# Surrogate-model predictions for known or invented materials (not calculations)

ordered Hg0.5Cd0.5SnP2 (space group I-4)
functional: ML-r2SCAN+rVV10
Tr(κL)/3 of the isotopically pure material at 300 K (BTE, r2SCAN functional): 4.4 W m⁻¹ K⁻¹

ordered Cs0.25Rb0.75AsO3 (space group P4/nmm)
functional: ML-r2SCAN+rVV10
Tr(κL)/3 of the isotopically pure material at 300 K (BTE, r2SCAN functional): 0.82 W m⁻¹ K⁻¹

In6WO12 (space group R-3), temp. 300 K
functional: ML-r2SCAN
κL (isotopically pure): 3.4 W m⁻¹ K⁻¹

ordered Al0.125In0.875Sb (space group Pnma), temp. 300 K
functional: ML-r2SCAN+rVV10
κL (isotopically pure): 7.1 W m⁻¹ K⁻¹

MgHfN2 (space group Pna2_1)
functional: ML-r2SCAN
Tr(κL)/3 of the isotopically pure material at 300 K (BTE, r2SCAN functional): 34 W m⁻¹ K⁻¹

Rb3P2H3PbO10 (space group C2/m), at 300 K
functional: ML-r2SCAN
κL (isotopically pure): 0.80 W m⁻¹ K⁻¹

RbInP2S7 (space group C2)
functional: ML-r2SCAN
Tr(κL)/3 of the isotopically pure material at 300 K (BTE, r2SCAN functional): 0.57 W m⁻¹ K⁻¹

U2PO6 (space group Pmmn), at 300 K
functional: ML-r2SCAN+U
κL (isotopically pure): 4.1 W m⁻¹ K⁻¹